Rough figures, taken from calculations and perturbed at random.

Applied to BaTiO3/K0.5Ag0.5Ta0.5Nb0.5O3 on K0.5Ag0.5Ta0.5Nb0.5O3(001) (remark: this method failed a lab check: barrier for electrons), approximate dielectric-dependent hybrid+SOC gives the CBM of K<sub>0.5</sub>Ag<sub>0.5</sub>Ta<sub>0.5</sub>Nb<sub>0.5</sub>O<sub>3</sub> relative to BaTiO<sub>3</sub> as about -0.03 eV.
Result for an In<sub>x</sub>Ga<sub>1−x</sub>As (x = 0.625)/In<sub>x</sub>Al<sub>1−x</sub>P (x = 0.5625) heterostructure on InP(110), approximate HSE06+SOC level, CBM of In<sub>0.5625</sub>Al<sub>0.4375</sub>P relative to In<sub>0.625</sub>Ga<sub>0.375</sub>As: about 0.6 eV.
For the CBM of GaAs<sub>0.8125</sub>P<sub>0.1875</sub> relative to AlAs<sub>0.5</sub>P<sub>0.5</sub> for an AlAs<sub>1−x</sub>P<sub>x</sub> (x = 0.5)/GaAs<sub>1−x</sub>P<sub>x</sub> (x = 0.1875) heterostructure on GaAs(110), the approximate HSE06+SOC value is 0.19 eV.
Applied to Si0.0625Ge0.875Sn0.0625/Si0.75Ge0.25 on Si0.75Ge0.25(001), approximate HSE06+SOC gives the CBM of Si<sub>0.75</sub>Ge<sub>0.25</sub> relative to Si<sub>0.0625</sub>Ge<sub>0.875</sub>Sn<sub>0.0625</sub> as about -0.40 eV.
System: Al0.75Ga0.25Sb/InAs on GaSb(001); functional: approximate HSE06+SOC; CBM of InAs relative to Al<sub>0.75</sub>Ga<sub>0.25</sub>Sb: -1.35 eV.
With the approximate HSE06+SOC functional, the CBM of Al<sub>0.5</sub>Ga<sub>0.5</sub>As relative to In<sub>0.25</sub>Al<sub>0.75</sub>As<sub>0.375</sub>P<sub>0.625</sub> for In0.25Al0.75As0.375P0.625/Al0.5Ga0.5As on In0.5625Al0.4375P(001) works out to 0.29 eV.
The approximate dielectric-dependent hybrid+SOC CBM of β-Al<sub>0.75</sub>Ga<sub>1.25</sub>O<sub>3</sub> relative to β-Al<sub>1.5</sub>Ga<sub>0.5</sub>O<sub>3</sub> for β-Al1.5Ga0.5O3/β-Al0.75Ga1.25O3 on β-Al0.75Ga1.25O3(001) is about -0.77 eV.
Applied to SrTiO3/KNbO3 on SrTiO3(001) (remark: this method failed a lab check: barrier for electrons), approximate dielectric-dependent hybrid+SOC gives the CBM of KNbO<sub>3</sub> relative to SrTiO<sub>3</sub> as about -0.59 eV.
Approximate HSE06+SOC puts the CBM of AlAs<sub>0.125</sub>P<sub>0.875</sub> relative to GaP<sub>0.9375</sub>Sb<sub>0.0625</sub> for GaP0.9375Sb0.0625/AlAs0.125P0.875 on GaAs0.1875P0.8125(001) at -0.51 eV.
The approximate HSE06+SOC result for the CBM of In<sub>0.25</sub>Al<sub>0.75</sub>As relative to In<sub>0.4375</sub>Al<sub>0.375</sub>Ga<sub>0.1875</sub>P of an In<sub>0.4375</sub>Al<sub>0.375</sub>Ga<sub>0.1875</sub>P/In<sub>x</sub>Al<sub>1−x</sub>As (x = 0.25) heterostructure on GaAs(001) is about 0.0 eV.
Evaluating the CBM of Hg<sub>0.0625</sub>Mg<sub>0.9375</sub>Te relative to InSb for InSb/Hg0.0625Mg0.9375Te on InSb(110) (remark: this method failed a lab check: barrier for electrons) with approximate HSE06+SOC gives 1.1 eV.
